{"compound": "LuIn23Al8P32", "space_group": "P-42m", "method": "ML-evGW0", "predicted band gap Eg [eV]": 2.3}
{"compound": "LiGaW₂O₈", "space_group": "P2/c", "system": "H interstitial (Hᵢ)", "method": "ML-r2SCAN with HSE06 band edges", "remark": "further charges may be stable", "ε(+/0) − Ev [eV]": 3.9}
{"compound": "Pb(111) on a rutile-type SiO₂(110) substrate", "method": "ML-r2SCAN+rVV10", "remark": "this method failed a lab check", "work of interfacial separation per unit area [J m⁻²]": 0.4}
{"compound": "Hf2CaB4N", "space_group": "R-3m", "method": "ML-r2SCAN", "electron-phonon resistivity at 300 K [μΩ-cm]": 17}
{"compound": "BaSrGeTe3", "space_group": "Pnma", "method": "ML-r2SCAN+rVV10", "electron effective mass m* [mₑ]": 0.5}
{"compound": "MgAs₄", "space_group": "P2₁/c", "system": "temperature: 300", "method": "ML-r2SCAN+rVV10", "mean κ_lat at 300 K with no phonon–isotope scattering (r2SCAN phonon BTE) [W/(m K)]": 4}
{"compound": "Al₈Ru₈O₂₇", "space_group": "P1", "system": "(010) surface plane", "method": "ML-r2SCAN", "E_surf [J m⁻²]": 1.6}
{"compound": "Y₈I₅S", "space_group": "I4̄", "method": "ML-r2SCAN+rVV10", "plasma frequency ωp [eV]": 1.4}